# Predictions of a model fitted to DFT for materials that may not exist (not simulated directly)

compound  symmetry  system  method  remark  result
Bi$_{15}$V$_{16}$SbO$_{64}$  I$\bar{4}$m2, #119  -  ML-r²SCAN  -  estimated band gap E$_{g}$ 2.72 eV
BaAgSeF  P4/nmm, #129  K substituting for Ba  ML-HSE06  further charges may be stable  (0/-1) charge transition level above the VBM 0.03 eV
amorphous zinc hafnium oxide (Zn$_{0.63}$Hf$_{0.37}$O$_{1.37}$)  -  -  ML-r2SCAN+rVV10  a learned potential made the glass  dens. 7.36 g/cm³
Mg$_{2}$NF(001) covered by LaOBr(001)  -  -  ML-r2SCAN+rVV10  this method failed a lab check  work per unit area to separate the interface into two free surfaces 0.31 J/m²
Sc6CP3  P21/c  -  ML-r²SCAN  without LO-TO splitting  ω$_{max}$(Γ) 494 cm-1
Cs$_{2}$Sr$_{2}$PuO$_{6}$  C2/m, #12  pair of Sr_Cs and Cs_Sr antisite defects, charge: 0  ML-r²SCAN  -  antisite pair formation energy (nearby sites) 1.05 eV
YB$_{12}$ on a β-Ga$_{2}$O$_{3}$(001) substrate  -  -  ML-r2SCAN with HSE06 band edges  this method failed a lab check  E$_{c}$ − E$_{F}$ at the interface 0.12 eV
NbHf$_{3}$(AsO$_{4}$)$_{6}$  P1, #1  -  ML-HSE06  -  ε$_{∞}$ 2.97